Formula & Space group & Theory & Result \\
\hline
BaSnO2 & P21/c & ML-DFT (r2SCAN) & refr. index 2.3 \\
CaGe2HI4Cl & P1 & ML-r2SCAN+rVV10 shifted to the HSE06 gap & 589 nm birefringence 0.3 \\
ZrTa3As4 & Pm-3m & ML-DFT (r2SCAN) & reflectivity at 550 nm 53 % \\
BaSn2O3 & Pnn2 & ML-r2SCAN+U and HSE06 & (k_t²)_max 1.9 % \\
C12H12CoN2O6Ru2 & P-1 & ML-r2SCAN+rVV10 & elastic stiffness constant C44 10 GPa \\
Ba4BiBr3 & Cmmm & ML-r2SCAN+rVV10 & bulk modulus 29 GPa \\
Ba11InSiAg2Ir & Amm2 & ML-DFT (r2SCAN) & R_min at the reflectivity dip 37 % \\
La4Hf2CuAgSe10 & P-1 & ML-DFT (r2SCAN) & spacing of the two lowest CBs 0.2 eV \\